TaAsC3O10 [C2/m]
functional: ML-DFT (r2SCAN)
transverse sound speed: 2.2 km/s

Ir4PtGe5 [P4/mmm]
functional: ML-DFT (r2SCAN)
transverse sound speed: 2.1 km/s

SrNiBi [P6_3/mmc]
functional: ML-DFT (r2SCAN)
transverse sound speed: 1.8 km/s

Ba2GaNbO6 [Fm-3m]
functional: ML-DFT (r2SCAN)
transverse sound speed: 3.8 km/s

Sr4Au3Bi [I4/mmm]
functional: ML-DFT (r2SCAN)
transverse sound speed: 1.6 km/s

Na2CaHgF6 [P-1]
functional: ML-DFT (r2SCAN)
transverse sound speed: 2.1 km/s

PdAu3In2 [C2/m]
functional: ML-DFT (r2SCAN)
transverse sound speed: 1.3 km/s

ZnCo6B [Cmcm]
functional: ML-DFT (r2SCAN)
transverse sound speed: 2.9 km/s